# Machine-learning estimates for known or invented materials (not first-principles results)

Within ML-r²SCAN with HSE06 band edges, Zr3In on AlGaN2(10-10) (remark: this method failed a lab check) is found to have a barrier height Φ_Bn of 1.45 eV.
Within ML-r2SCAN, Sc3Zr2Pd3 in Immm, no. 71 is found to have a shear modulus μ of 38.6 GPa.
Within ML-r2SCAN, the Al–F-terminated diamond(001) interface is found to have a specific interfacial energy of -3.07 J m⁻².
Within ML-r²SCAN+rVV10, Au at infinite dilution in Sb in R-3m, no. 166 is found to have a heat of solution ΔH_sol from the pure element of 0.64 eV.